Estimates from a network trained on simulations for possibly hypothetical materials (not calculations)

KTlBeF$_{6}$ in P2$_{1}$/m; ML-hybrid DFT (HSE06); predicted bandgap 5.21 eV
Cs2Ag2USe4 in C2/m; ML-HSEsol; predicted bandgap 1.90 eV
Na$_{6}$ScF$_{12}$ in R$\bar{3}$; ML-hybrid DFT (HSE06); predicted bandgap 2.06 eV
Na$_{4}$Ca$_{6}$Tl$_{2}$In$_{3}$I$_{21}$ in P$\bar{1}$; ML-hybrid DFT (HSE06); predicted bandgap 3.20 eV
Nb$_{4}$Ni$_{5}$Bi$_{9}$Te$_{15}$ in P2$_{1}$/m; ML-hybrid DFT (HSE06); predicted bandgap 0.00 eV
Tl2Mg3Te4 in Ibam; ML-DD-r2SCANH with spin-orbit coupling; predicted bandgap 2.09 eV
Cs$_{2}$Na$_{4}$Mn$_{9}$Te$_{4}$Se$_{8}$ in R$\bar{3}$m; ML-hybrid DFT (HSE06); predicted bandgap 2.10 eV
La3BiTe3As2S6 in P42nm; ML-hybrid DFT (HSE06); predicted bandgap 0.75 eV